Formula & Symmetry & System & Theory & Remark & Result \\
\hline
AgTmP2Se6 & No. 163 & - & ML-GW (G₀W₀@r2SCAN) & 4f levels left out & estimated bandgap energy 2.86 eV \\
glassy Ti0.54Mg0.36Si0.1O1.64 & - & - & ML-DFT (r2SCAN) & a learned potential made the glass & estimated gap with tail states 3.03 eV \\
AuSrRbTe & No. 164 & 300 K & ML-r2SCAN+rVV10 & - & lattice thermal conductivity κ_pure of isotopically pure material 0.80 W m⁻¹ K⁻¹ \\
stannite CdCu2GeTe4 & - & - & ML-r2SCANh & - & E_form -0.27 eV/atom \\
(110)-oriented La2Se2S surface & No. 36 & from the bulk band edges & ML-hybrid DFT (HSE06) & - & ionization potential (IP) 5.75 eV \\
Cu4Ca5S7 & No. 164 & - & ML-r2SCAN and HSE06 & - & total (electronic + ionic) dielectric constant 11.7 \\
RbK3In2Cl6 & C2/m & (100) surface & ML-r2SCAN+rVV10 & - & ionization potential (IP) 5.40 eV \\
Al0.0625Ga0.9375As0.125Sb0.875/Al0.8125Ga0.1875As0.6875Sb0.3125 heterojunction on AlP0.6875Sb0.3125(001) & - & - & ML-HSE06+SOC & this method failed a lab check & conduction band offset Ec(Al0.8125Ga0.1875As0.6875Sb0.3125) − Ec(Al0.0625Ga0.9375As0.125Sb0.875) -0.06 eV \\
Sr5Sb2O10 & No. 4 & - & ML-DFT (r2SCAN) & - & high-frequency dielectric constant ε∞ (r2SCAN) 3.43 \\
NiFe2S2O8F2 & No. 2 & 300 K & ML-r2SCAN+U & - & lattice thermal conductivity κ_pure of isotopically pure material 2.83 W m⁻¹ K⁻¹ \\
Mo2Be3Ca3N8 & No. 31 & N on the Mo site & ML-r2SCAN with HSE06 band edges & further charges may be stable & (0/−1) defect level above the top of the valence band 2.06 eV \\
SrAsF7 & No. 2 & - & ML-DFT (r2SCAN) & - & average electron effective mass 0.97 m_0 \\